Estimates, from a fitted model

Columns: ML-estimated modulus of elasticity [GPa]; ML-estimated bulk modulus B [GPa]; ML-estimated Debye temperature Θ_D [K]; ML-estimated atomic volume Ω [Å³]
Sb₂Ba₂O₇ = 182 130 440 14.7
NbTiMn = 158 170 370 15.6
Be₀.₃₆Zn₀.₆₄O = 176 160 560 10.0
Ti0.99Hf0.01B1.97 = 577 250 1200 8.6
Tb₁.₂Ca₃.₈Ge₄ (Pnma, #62) = 87 57 310 25
Ta₄ZrC₄N = 470 310 550 11.3
La₀.₅Ho₀.₅ = 47.3 35 160 34
Ti₂V₃In₄N = 165 130 330 16.3
V₂Pd = 183 190 370 14.0
Mo0.6W0.4C = 609 380 720 10.3
Nb₁.₈₇Cr₁.₁₃ (Fd3̄m, #227) = 168 210 380 15.9
HfCo4C4 = 291 250 520 9.5
Hf₀.₆Nb₀.₄C₀.₉₆₇ = 487 270 610 11.9
P6/mmm Ti0.4Zr0.6N2 = 370 250 720 9.8
Gd₂Cr₄Si₆O₁₉ = 152 120 540 11.6
Hf0.26Nb0.74C = 478 280 710 11.3